A fitted model's guesses for possibly hypothetical materials (not calculations).

| crystal | space group | functional | remark | result |
|---|---|---|---|---|
| β-Al1.25In0.5Ga0.25O3/β-Al0.75In0.25GaO3 on β-Al1.5In0.25Ga0.25O3(001) | - | an ML model of a dielectric-dependent hybrid with spin–orbit coupling | this method failed a lab check | valence band offset Ev(β-Al1.25In0.5Ga0.25O3) − Ev(β-Al0.75In0.25GaO3) -0.04 eV |
| ScAlCr3Ge4 | P-1 | ML-r2SCAN meta-GGA | - | bulk modulus K 86 GPa |
| Bi1 K1 Rb1 Sn1(021) surface | #57 | ML-r2SCAN+rVV10 | - | work function Φ 2.06 eV |
| Bi6 Ge2 Ir1 Nb1 W3 | #115 | ML-r2SCAN meta-GGA | - | estimated E_gap 0.00 eV |